Machine-learning estimates, not calculations

Q: What does ML-estimated r2SCAN+rVV10 give for Fm-3m GeTe(100) on P4/nmm BaHI(001)?
A: The work of separation (WoS) is 0.2 J m-2.

Q: What does ML-estimated r2SCAN+rVV10 give for WSi2(110) (I4/mmm)/ZrB2(10-11) (P6/mmm)?
A: The work of separation (WoS) is 3.78 J m-2.